formula  symmetry  theory  result
rhombohedral yttrium indium oxide (YInO3)  R3c, #161  ML-DFT-HSE06  ε_∞ 3.9
tetragonal BaAu2O2 (barium gold oxide)  I41/amd, #141  ML-PBE0  ε_∞ 5.2
MnSe2  Pa-3  ML-DFT-HSE06  ε_∞ 8
NaBaZrF7  Pnma  ML-DFT-HSE06  ε_∞ 2.3
triclinic Cs3TcO2(CN)4  P-1, #2  ML-DFT-r2SCAN  ε_∞ 2.6
orthorhombic UO2H2  Pnma, #62  ML-DFT-r2SCAN  ε_∞ 5.3
PO2F  P212121  ML-r2SCAN and r2SCAN+rVV10  ε_∞ 2.3
monoclinic Na6Hf2Fe3O11 (sodium hafnium iron oxide)  C2/c, #15  ML-DFT-HSE06  ε_∞ 3.7
tetragonal ordered Al0.75In0.25N9  I-4, #82  ML-DFT-HSE06  ε_∞ 2.6
orthorhombic In2VO4(AsO4)  Pmma, #51  ML-DFT-HSE06  ε_∞ 3.4
monoclinic Ba2Bi2O5 (barium bismuth oxide)  P21/c, #14  ML-DFT-HSE06  ε_∞ 4.6
rhombohedral Ba4TiIr2O12 (barium titanium iridium oxide)  R-3m, #166  ML-DFT-r2SCAN  r2SCAN-calculated ε_inf 7.0
tetragonal AlGa2Ge6Sb2P  I-42d, #122  ML-DFT-r2SCAN  r2SCAN-calculated ε_inf 15
tetragonal MgCdGe2Sb4  I-4, #82  ML-DFT-r2SCAN  r2SCAN-calculated ε_inf 16
tetragonal K2MgSnSe4 (potassium magnesium tin selenide)  I-42m, #121  ML-r2SCAN and r2SCAN+rVV10  ε_∞ 4.9
HZnS  R3m  ML-DFT-r2SCAN  r2SCAN-calculated ε_inf 4.3
tetragonal calcium sulfate (CaSO4)  I-4, #82  ML-DFT-r2SCAN  r2SCAN-calculated ε_inf 2.2
tetragonal MnInAlTe4 (manganese indium aluminum telluride)  I-4, #82  ML-DFT-HSE06  ε_∞ 7.3
monoclinic BaIn2F8 (barium indium fluoride)  C2/m, #12  ML-DFT-HSE06  ε_∞ 2.5
rhombohedral BaSc2Te4 (barium scandium telluride)  R-3m, #166  ML-DFT-r2SCAN  r2SCAN-calculated ε_inf 9
monoclinic Rb6ZnS4 (rubidium zinc sulfide)  C2/c, #15  ML-DFT-r2SCAN  r2SCAN-calculated ε_inf 3.3
monoclinic AgBTeSe  Cc, #9  ML-DFT-r2SCAN  r2SCAN-calculated ε_inf 9
monoclinic AgNb3O8 (silver niobium oxide)  Cm, #8  ML-DFT-HSE06  ε_∞ 4.7
cubic Tm6ZnIn2S13 (thulium zinc indium sulfide)  F-43m, #216  ML-DFT-HSE06  ε_∞ 5.4